Rough figures, taken from calculations and perturbed at random

Within approximate hybrid DFT (HSE06), a complex of substitutional Si on the Zr site and substitutional Si on the Zr site (Si_Zr–Si_Zr) in monoclinic ZrO2 is found to have an Ec − ε(1+/0) of 4.13 eV.
A complex of substitutional Zr on the Sc site and the O vacancy (Zr_Sc–V_O) in cubic Sc2O3 (Ia-3, No. 206) was studied in approximate hybrid DFT (HSE06), where its Ec − ε(0/1-) equals -0.06 eV.
A complex of substitutional C on the O site and substitutional Mg on the Hf site (C_O–Mg_Hf) in Hf1 O2 (Pca21, No. 29) was studied in approximate hybrid DFT (HSE06), where its Ec − ε(1+/1-) equals 2.3 eV.
Within approximate hybrid DFT (HSE06), a complex of substitutional Al on the Si site and C on the Si site (Al_Si–C_Si) in 4H-SiC is found to have an Ec − ε(0/1-) of 2.61 eV.